Estimated by a model fitted to DFT

Crystal & Functional & Remark & Result \\
\hline
Co$_{2}$B(101)/LaZn$_{5}$(10$\bar{1}$0) junction & surrogate r²SCAN+rVV10 & - & work of separation (WoS) 3.44 J/m2 \\
CuRhO$_{2}$(10$\bar{1}$4)/MgF$_{2}$(110) junction & surrogate r²SCAN+rVV10 & - & work of separation (WoS) 1.25 J/m2 \\
I4/mmm In(001) on P63/mmc V2AlC(0001) & surrogate r²SCAN+rVV10 & - & work of separation (WoS) 3.03 J/m2 \\
Mn$_{5}$Ge$_{3}$(10$\bar{1}$0)/LaPb$_{3}$(100) junction & surrogate r²SCAN+rVV10 & - & work of separation (WoS) 1.68 J/m2 \\
Sc$_{3}$InN(100)/ZnSe$_{2}$(100) junction & surrogate r²SCAN+rVV10 & this method failed a lab check: work of separation & work of separation (WoS) 3.82 J/m2 \\
Pm-3n Mo3Si(100) on P63/mmc Ta2AlC(0001) & surrogate r²SCAN+rVV10 & - & work of separation (WoS) 4.96 J/m2 \\
Fddd Ag2SO4(011) on Pnma SrZrO3(001) & surrogate r²SCAN+rVV10 & - & work of separation (WoS) 1.41 J/m2 \\
Sr$_{2}$Ru$_{3}$O$_{10}$(10$\bar{1}$)/Sr$_{2}$TiO$_{4}$(001) junction & surrogate r²SCAN+rVV10 & this method failed a lab check: work of separation & work of separation (WoS) 0.93 J/m2 \\
I41/amd YSi2(001) on Pm-3m NdCd(110) & surrogate r²SCAN+rVV10 & - & work of separation (WoS) 2 J/m2 \\
Os(0001) on a LaInO$_{3}$(100) substrate & surrogate r²SCAN+rVV10 & this method failed a lab check: a work of adhesion's change between two substrates & interfacial cleavage energy 2.03 J/m2 \\
Fe$_{3}$Al$_{2}$Si$_{4}$(001)/AuZn(110) junction & surrogate r²SCAN+rVV10 & - & work of separation (WoS) 2.74 J/m2 \\
P6422 TaSi2(0001) on Pnma Co2Si(101) & surrogate r²SCAN+rVV10 & - & work of separation (WoS) 4.82 J/m2 \\